Estimates from a network trained on simulations for materials that may not exist (not first-principles results).

formula & theory & remark & estimated Tauc optical gap [eV] \\
\hline
amorphous Ge–S (12 at.% Ge and 88 at.% S) & ML-r2SCAN with HSE06's shift & a learned potential made the glass; this method failed a lab check & 2.45 \\
amorphous ZrYBaAlO$_{x}$ (Zr:Y:Ba:Al = 40:27:18:15) & ML-r2SCAN with HSE06's shift & a learned potential made the glass; this method failed a lab check & 5.31 \\
amorphous Si-Zr-O-N (cation ratio Si:Zr = 71:29, N/(N+O) = 0.73) & ML-r2SCAN with HSE06's shift & a learned potential made the glass; this method failed a lab check & 3.50 \\
amorphous HfMgLaO$_{x}$ (Hf:Mg:La = 57:38:5) & ML-r2SCAN with HSE06's shift & a learned potential made the glass; this method failed a lab check & 5.60 \\
amorphous Au43La33Ti24 oxide & ML-r2SCAN with HSE06's shift & a learned potential made the glass; this method failed a lab check & 3.57 \\
amorphous In–Pb–Te–S (27 at.% In, 8 at.% Pb, 60 at.% Te and 5 at.% S) & ML-r2SCAN with HSE06's shift & a learned potential made the glass; this method failed a lab check & 0.81 \\
amorphous strontium gallium tellurium oxide (Ga/(Sr+Ga+Te) = 0.05, Te/(Sr+Ga+Te) = 0.03) & ML-r2SCAN with HSE06's shift & a learned potential made the glass; this method failed a lab check & 3.61 \\
amorphous Ba-Ca-La-B-O-N (cation ratio Ba:Ca:La:B = 39:32:18:11, N/(N+O) = 0.42) & ML-r2SCAN with HSE06's shift & a learned potential made the glass; this method failed a lab check & 2.60 \\
amorphous SnWGaO$_{x}$ (Sn:W:Ga = 67:22:11) & ML-r2SCAN with HSE06's shift & a learned potential made the glass; this method failed a lab check & 3.37 \\
amorphous P-Al-Zr-Y-O-N (cation ratio P:Al:Zr:Y = 41:30:26:3, N/(N+O) = 0.46) & ML-r2SCAN with HSE06's shift & a learned potential made the glass; this method failed a lab check & 3.76 \\
amorphous Si46B32P22 oxide & ML-r2SCAN with HSE06's shift & a learned potential made the glass; this method failed a lab check & 7.84 \\
amorphous W49Fe27Hf24 oxide & ML-r2SCAN with HSE06's shift & a learned potential made the glass; this method failed a lab check & 4.08 \\
amorphous Hf–Ge–Sb–Te (9 at.% Hf, 42 at.% Ge, 14 at.% Sb and 35 at.% Te) & ML-r2SCAN with HSE06's shift & a learned potential made the glass; this method failed a lab check & 0.53 \\
amorphous zirconium lutetium oxide (Lu/(Zr+Lu) = 0.06) & ML-r2SCAN with HSE06's shift & a learned potential made the glass; this method failed a lab check & 5.06 \\
amorphous Si47Zn38Hf15 oxide & ML-r2SCAN with HSE06's shift & a learned potential made the glass; this method failed a lab check & 4.86 \\
amorphous Al-Si-B-O-N (cation ratio Al:Si:B = 74:15:11, N/(N+O) = 0.41) & ML-r2SCAN with HSE06's shift & a learned potential made the glass; this method failed a lab check & 4.84 \\
amorphous NbAlHfScO$_{x}$ (Nb:Al:Hf:Sc = 38:26:25:11) & ML-r2SCAN with HSE06's shift & a learned potential made the glass; this method failed a lab check & 4.39 \\
amorphous zirconium barium silicon oxide (Ba/(Zr+Ba+Si) = 0.16, Si/(Zr+Ba+Si) = 0.08) & ML-r2SCAN with HSE06's shift & a learned potential made the glass; this method failed a lab check & 5.26 \\
amorphous Si-B-O-N (cation ratio Si:B = 90:10, N/(N+O) = 0.4) & ML-r2SCAN with HSE06's shift & a learned potential made the glass; this method failed a lab check & 5.25 \\
amorphous Al-Ta-Ba-O-N (cation ratio Al:Ta:Ba = 41:35:24, N/(N+O) = 0.32) & ML-r2SCAN with HSE06's shift & a learned potential made the glass; this method failed a lab check & 3.82 \\
amorphous SnSiInO$_{x}$ (Sn:Si:In = 53:28:19) & ML-r2SCAN with HSE06's shift & a learned potential made the glass; this method failed a lab check & 2.88 \\
amorphous Si-Zr-Ti-Hf-O-N (cation ratio Si:Zr:Ti:Hf = 38:35:17:10, N/(N+O) = 0.18) & ML-r2SCAN with HSE06's shift & a learned potential made the glass; this method failed a lab check & 3.72 \\
amorphous B71Y29 oxide & ML-r2SCAN with HSE06's shift & a learned potential made the glass; this method failed a lab check & 6.72 \\
amorphous Ge25S75 & ML-r2SCAN with HSE06's shift & a learned potential made the glass; this method failed a lab check & 2.41 \\